These calculated values have been blurred a little, so none is exact

At the approximate HSE06 level, La on Hf's site next to S on O's site in monoclinic HfO2 (remark: a level of La_Hf–S_O may be missing) shows a binding energy evaluated at mid-gap of 0.6 eV.